Estimated by a model fitted to DFT

Si-ended Mo₃Si (110) (A15 type) covered by V (110); ML-predicted r2SCAN+rVV10 (remark: this method has passed no lab check, and failed one on pairs that react); work of separation: 4.77 J m-2
tetragonal MoO₂ (001)/Rh (100) interface; ML-predicted r2SCAN+rVV10; work of separation: 2.54 J m-2
HgCdO₂ (100)/AgInS₂ (110) interface; ML-predicted r2SCAN+rVV10; work of separation: 0.75 J m-2
Cmcm CrB(021) on Pnma NiSi(001); ML-predicted r2SCAN+rVV10; work of separation: 4.59 J m-2
ThNi₂ (101̄0)/YCuS₂ (101) interface; ML-predicted r2SCAN+rVV10 (remark: this method failed a lab check: work of separation); work of separation: 2.39 J m-2
Fm-3m LiH(100) on I-42d AgGaS2(101); ML-predicted r2SCAN+rVV10; work of separation: 0.7 J m-2
Mg₂Sn (111)/ZnSe (111)B interface; ML-predicted r2SCAN+rVV10; work of separation: 1.25 J m-2
P42/mnm TiO2(101) on I-42d AgAlSe2(101); ML-predicted r2SCAN+rVV10; work of separation: 0.81 J m-2
Ni₂Si (101)/YbHg (100) interface; ML-predicted r2SCAN+rVV10; work of separation: 2.97 J m-2
PtSb (101̄1)/GaSb (110) interface; ML-predicted r2SCAN+rVV10 (remark: this method failed a lab check: work of separation); work of separation: 1.39 J m-2
LiZn (111)/CaZnF₄ (112) interface; ML-predicted r2SCAN+rVV10 (remark: this method failed a lab check: work of separation); work of separation: 1.09 J m-2
Hf₂Te (100)/hexagonal La (0001) interface; ML-predicted r2SCAN+rVV10; work of separation: 1.94 J m-2
Ta₃S₂ (010)/TaO₂ (100) interface; ML-predicted r2SCAN+rVV10; work of separation: 0.49 J m-2
Fm-3m Rb2S(110) on R-3 SbI3(01-12); ML-predicted r2SCAN+rVV10; work of separation: 0.63 J m-2
SrSnO₃ (010)/CsCl (100) interface; ML-predicted r2SCAN+rVV10; work of separation: 0.65 J m-2
CoGa₃ (001)/ZrIr₃ (100) interface; ML-predicted r2SCAN+rVV10; work of separation: 4.96 J m-2
TlCl (110)/BaMg₂P₂ (0001) interface; ML-predicted r2SCAN+rVV10; work of separation: 0.71 J m-2
Ta₃AlC₂ (0001)/HfS₂ (0001) interface; ML-predicted r2SCAN+rVV10 (remark: this method failed a lab check: work of separation); work of separation: 1.77 J m-2
CrB (010)/Nb₅N₆ (101̄0) interface; ML-predicted r2SCAN+rVV10; work of separation: 4.14 J m-2
Cu3Au(111) on Si-ended La2SiO5(010) (X1 oxyorthosilicate structure); ML-predicted r2SCAN+rVV10 (remark: this method failed a lab check: a work of adhesion's change between two substrates); work of separation: 0.84 J m-2
CoPt (100)/Ag₂F (011̄1) interface; ML-predicted r2SCAN+rVV10; work of separation: 2.07 J m-2
LuRh₂ (100)/Cu (100) interface; ML-predicted r2SCAN+rVV10; work of separation: 3.74 J m-2
Zr₃GeO₈ (001)/Ba₂HfS₄ (001) interface; ML-predicted r2SCAN+rVV10; work of separation: 0.82 J m-2
Ga(010) on VB(111) (CrB structure); ML-predicted r2SCAN+rVV10 (remark: this method has passed no lab check, and failed one on pairs that react); work of separation: 2.72 J m-2
P63/mcm Nb5N6(0001) on P63/mmc Ru(0001); ML-predicted r2SCAN+rVV10; work of separation: 2.45 J m-2
Cu₁₅Si₄ (110)/FeCo (110) interface; ML-predicted r2SCAN+rVV10; work of separation: 3.55 J m-2
Pd₃S (110)/CdTe (110) interface; ML-predicted r2SCAN+rVV10 (remark: this method failed a lab check: work of separation); work of separation: 1.66 J m-2
TiN (100)/Cu₃TaS₄ (100) interface; ML-predicted r2SCAN+rVV10 (remark: this method failed a lab check: work of separation); work of separation: 0.99 J m-2
P42/mnm MgF2(100) on P21/c Ag2SiS3(001); ML-predicted r2SCAN+rVV10; work of separation: 0.26 J m-2
NbB₂ (0001)/Tb (0001) interface; ML-predicted r2SCAN+rVV10; work of separation: 4.33 J m-2
Mo (100)/WTe₂ (001) interface; ML-predicted r2SCAN+rVV10; work of separation: 1.87 J m-2
Fm-3m Ca(111) on Cmcm AgCuS(001); ML-predicted r2SCAN+rVV10 (remark: this method failed a lab check: work of separation); work of separation: 2.6 J m-2